# Approximate values from a learned model for materials that may not exist (not first-principles results)

Compound & Space group & Case & Theory & Remark & Result \\
\hline
La3Sc7Zr3S15 & Cm & (10-1) surface & ML-DFT-r2SCAN & - & specific surface energy 0.63 J/m² \\
C10H7Br2NO3S & P-1 & - & ML-HSE06, on the structure from r2SCAN+rVV10 & - & high-frequency dielectric constant (HSE06) 3.01 \\
Mo2Ba3O9 & C2/c, no. 15 & - & ML-HSEsol & - & optical dielectric constant 4.22 \\
UCaLi2F8 & I-4, no. 82 & at 300 K & ML-DFT-r2SCAN & - & lattice thermal conductivity κ_pure of isotopically pure material 3.10 W/mK \\
β-Ga2O3(010) covered by IrSi & - & - & ML-r2SCAN with HSE06 band edges & this method failed a lab check & n-SBH 0.50 eV \\
Mn23Ge6 & Fm-3m, no. 225 & (111) surface & ML-RPBE & - & energy of hydrogen adsorption with the revised Perdew–Burke–Ernzerhof (RPBE) functional -0.63 eV \\
amorphous Ta44Ca28Si28 oxide & - & - & ML-r2SCAN+rVV10 & a learned potential made the glass & E_form -3.13 eV/atom \\
Hg2Ni7Ga4AlLa6 & C2/m, no. 12 & - & ML-DFT-r2SCAN & - & unscreened plasma frequency 2.64 eV \\
Zn5Pt4 & I4/mmm, no. 139 & - & ML-DFT-r2SCAN & - & unscreened plasma frequency 6.26 eV \\
LaScO3(100)–La(001) interface & - & - & ML-r2SCAN+rVV10 with HSE06 band edges & - & n-SBH 1.26 eV \\
WIn2N2 & R-3m, no. 166 & neutral In vacancy, In-rich & ML-DFT-r2SCAN & - & formation enthalpy 0.54 eV \\
AlGaN2(000-1) covered by TiIr & - & - & ML-r2SCAN with HSE06 band edges & this method failed a lab check & n-SBH 1.64 eV \\
Y10CaO16 & R3m, no. 160 & (10-14) surface & ML-DFT-r2SCAN & - & specific surface energy 1.22 J/m² \\
amorphous 75.8SiO2·18Al2O3·6.2B2O3 & - & - & ML-r2SCAN with HSE06's shift & a learned potential made the glass; this method failed a lab check & predicted Tauc bandgap Eg 6.81 eV \\
AuAgO3 & R-3c, no. 167 & (01-18) surface & ML-DFT-r2SCAN & - & specific surface energy 0.71 J/m² \\
GaLa2As3 & P1, no. 1 & - & ML-DFT-HSE06 & - & optical dielectric constant 13.6 \\
ZnAl2O4(001)–RuAl(110) interface & - & - & ML-r2SCAN+rVV10 with HSE06 band edges & - & n-SBH 2.51 eV \\
Bi3AuSr & Pmn21, no. 31 & - & ML-r2SCAN+rVV10 & - & enthalpy of formation -0.39 eV/atom \\
GaP0.25As0.75/AlP0.0625As0.9375 heterojunction, pseudomorphic on GaAs(110) & - & - & ML-HSE06+SOC & this method failed a lab check & valence band offset of GaAs0.75P0.25 with respect to AlAs0.9375P0.0625 0.53 eV \\
Co2Pd5Pt2Au & P4/mmm & - & ML-DFT-r2SCAN & - & unscreened plasma frequency 5.73 eV \\
cubic Si(100) with an orthorhombic AlInN2(100) [wurtzite (11-20)] overlayer & - & - & ML-r2SCAN+rVV10 & this method failed a lab check & work of separation per unit area 2.58 J/m² \\
Se in the Au matrix (T = 400 K) & - & - & ML-DFT-r2SCAN & - & Gibbs energy of GB segregation -0.52 eV \\
amorphous Ge8Te92 & - & - & ML-r2SCAN+rVV10 & a learned potential made the glass & density ρ 5.64 g/cm³ \\
CuNa5O2S & P4/mmm, no. 123 & (111) surface & ML-RPBE & - & energy of hydrogen adsorption with the revised Perdew–Burke–Ernzerhof (RPBE) functional -0.17 eV \\
GeWO4 & P-421m & - & ML-r2SCANh & - & optical dielectric constant 6.04 \\
1L SnS2 in contact with Cu(111) & - & - & ML-r2SCAN+rVV10 with HSE06 band edges & this method failed a lab check & n-SBH 0.25 eV \\
AlCsTe2 & I-42d, no. 122 & Te on the Al site & ML-DFT-HSE06 & further charges may be stable & transition level ε(0/-) measured from the VBM 1.28 eV \\
Pt5Ge & P4/mmm, no. 123 & (111) surface & ML-DFT-r2SCAN & - & specific surface energy 1.51 J/m² \\
amorphous Ga4Ge10As43Se43 & - & - & ML-r2SCAN+D3 & a learned potential made the glass & E_form -0.06 eV/atom \\
Ga3LiAsPSe2 & P-4m2, no. 115 & - & ML-DFT-r2SCAN & - & effective mass (holes) 0.59 m_e \\
CrAl7O12 & R-3, no. 148 & (0001) surface & ML-DFT-r2SCAN & - & ionization potential 5.52 eV \\
amorphous Al0.6Ta0.4O1.38N0.35 on Si & - & - & ML-r2SCAN with hybrid band edges & a learned potential made the glass; this method failed a lab check & ΔEc (barrier for electrons) 0.65 eV \\